ML-r2SCAN+rVV10 with HSE06 band edges predicts that a platinum-on-oxygen antisite defect (Pt_O) in orthorhombic La2PtO4 [Cmce] (remark: further charges may be stable) has a (1+/0) thermodynamic transition level above the valence band edge of 0.73 eV. ML-r2SCAN predicts that monoclinic HfMo2O8 (hafnium molybdate) [C2/c] has a predicted VBM–CBM gap of 3.32 eV. ML-r2SCAN+rVV10 predicts that a-Hf–B–O–N (25.3 at.% Hf, 13 at.% B, 45.1 at.% O and 16.7 at.% N) (remark: a learned potential made the glass) has a dens. of 7.78 g/cm^3. ML-r2SCAN gives monoclinic KPrPdO3 [C2/m] (remark: without LO-TO splitting) a highest-frequency Γ mode without LO–TO splitting of 640 1/cm. ML-r2SCAN+rVV10 gives a-Hf–La–Si–O (25.3 at.% Hf, 5.5 at.% La, 3.4 at.% Si and 65.8 at.% O) (remark: a learned potential made the glass) an energy of formation from the elements of -3.68 eV atom⁻¹. ML-r2SCAN predicts that the neutral indium vacancy (V_In) in monoclinic BInP [C2/m] (In-rich) has a formation energy of 1.05 eV. ML-r2SCAN+rVV10 gives tetragonal SrLa2MgN [P4/mmm] a predicted VBM–CBM gap of 0.00 eV. ML-HSE06 predicts that Mg on Al's site in La3BeAlS7 [P63] (remark: further charges may be stable) has a (0/1−) thermodynamic transition level above the valence band edge of 0.14 eV.